Output of a DFT surrogate for possibly hypothetical materials (not calculations)

When SnNi5 in P2/m is calculated with ML-r2SCAN, the total magnetic moment per atom is 0.290 Bohr magnetons per atom.
We ran ML-r2SCAN on YSc3(BO3)4 in P-1 and found that its polaron mass for electrons is 5.3 m_e.
We ran ML-r2SCAN on Mg12Hf3Sn in P4/mmm and found that its CIE L* is 83.1.
When Ca7Ce16Er8ZnSe32 in P2/m is calculated with ML-r²SCAN+rVV10, the transverse acoustic velocity is 2.44 km/s.